Surrogate-model predictions

1. LaZn (110) (Pm-3m)/CaI<sub>2</sub> (0001) (P-3m1) junction: estimated r2SCAN+rVV10 (remark: this method failed a lab check: work of separation) W<sub>sep</sub> 0.3 J/m²
2. Ce(111) on IrSi(011) (MnP structure): estimated r2SCAN+rVV10 (remark: this method has passed no lab check, and failed one on pairs that react) W<sub>sep</sub> 3.7 J/m²
3. AuSn (0001) (P6<sub>3</sub>/mmc)/SrSn (010) (Cmcm) junction: estimated r2SCAN+rVV10 W<sub>sep</sub> 1.8 J/m²
4. HoHg (110) (Pm-3m)/TiO<sub>2</sub> (110) (P4<sub>2</sub>/mnm) junction: estimated r2SCAN+rVV10 (remark: this method failed a lab check: work of separation) W<sub>sep</sub> 2.3 J/m²
5. Sb (0001) (R-3m)/NdHg (110) (Pm-3m) junction: estimated r2SCAN+rVV10 W<sub>sep</sub> 1.2 J/m²
6. MgRh<sub>2</sub>O<sub>4</sub> (100) (Fd-3m)/MgO (100) (Fm-3m) junction: estimated r2SCAN+rVV10 W<sub>sep</sub> 1.6 J/m²
7. Ge<sub>2</sub>ON<sub>2</sub> (010) (Cmc2<sub>1</sub>)/ZnO (10-10) (P6<sub>3</sub>mc) junction: estimated r2SCAN+rVV10 W<sub>sep</sub> 2.6 J/m²
8. NdZn (110) (Pm-3m)/HfS<sub>3</sub> (001) (P2<sub>1</sub>/m) junction: estimated r2SCAN+rVV10 (remark: this method failed a lab check: work of separation) W<sub>sep</sub> 2 J/m²
9. Ni<sub>2</sub>Si (001) (Pnma)/NbIr<sub>3</sub> (111) (Pm-3m) junction: estimated r2SCAN+rVV10 W<sub>sep</sub> 4.6 J/m²
10. SrZnF<sub>4</sub> (001) (I4<sub>1</sub>/a)/Ag<sub>2</sub>O<sub>3</sub> (010) (Fdd2) junction: estimated r2SCAN+rVV10 W<sub>sep</sub> 1.2 J/m²
11. MnGa (001) (P4/mmm)/Zr<sub>3</sub>Te (110) (I-4) junction: estimated r2SCAN+rVV10 W<sub>sep</sub> 3.7 J/m²
12. CuAu (001) (P4/mmm)/NbN (10-12) (P-6m2) junction: estimated r2SCAN+rVV10 W<sub>sep</sub> 3.8 J/m²
13. SrNb<sub>4</sub>O<sub>6</sub> (001) (P4/mmm)/Ag<sub>2</sub>F (10-10) (P-3m1) junction: estimated r2SCAN+rVV10 W<sub>sep</sub> 2.3 J/m²
14. PtSn (10-11) (P6<sub>3</sub>/mmc)/NbRu (111) (P4/mmm) junction: estimated r2SCAN+rVV10 W<sub>sep</sub> 3.8 J/m²
15. Rb<sub>2</sub>SnCl<sub>6</sub> (111) (Fm-3m)/C (110) (Fd-3m) junction: estimated r2SCAN+rVV10 W<sub>sep</sub> 0.3 J/m²
16. CuS (0001) (P6<sub>3</sub>/mmc)/Hf<sub>3</sub>Al<sub>3</sub>C<sub>5</sub> (0001) (P6<sub>3</sub>/mmc) junction: estimated r2SCAN+rVV10 W<sub>sep</sub> 2.7 J/m²
17. LaH<sub>2</sub> (110) (Fm-3m)/LuPd (100) (Pm-3m) junction: estimated r2SCAN+rVV10 W<sub>sep</sub> 1.8 J/m²
18. Fm-3m LaTe(100) on R-3m Sr3V2O8(01-12): estimated r2SCAN+rVV10 (remark: this method failed a lab check: work of separation) W<sub>sep</sub> 0.9 J/m²
19. Co (0001) (P6<sub>3</sub>/mmc)/CaZnF<sub>4</sub> (001) (I4<sub>1</sub>/a) junction: estimated r2SCAN+rVV10 (remark: this method failed a lab check: work of separation) W<sub>sep</sub> 0.6 J/m²
20. P-3m1 PtSe2(0001) on C2/m Sr2Ru3O10(100): estimated r2SCAN+rVV10 W<sub>sep</sub> 0.4 J/m²
21. TaB<sub>2</sub> (0001) (P6/mmm)/NdZn (110) (Pm-3m) junction: estimated r2SCAN+rVV10 W<sub>sep</sub> 3.4 J/m²
22. KNdS<sub>2</sub> (10-14) (R-3m)/MgSe<sub>2</sub> (110) (Pa-3) junction: estimated r2SCAN+rVV10 W<sub>sep</sub> 0.6 J/m²
23. TiSe (10-10) (P6<sub>3</sub>/mmc)/Pd (111) (Fm-3m) junction: estimated r2SCAN+rVV10 W<sub>sep</sub> 2.7 J/m²
24. V<sub>3</sub>Ge (110) (Pm-3n)/SrHg (100) (Pm-3m) junction: estimated r2SCAN+rVV10 W<sub>sep</sub> 2.6 J/m²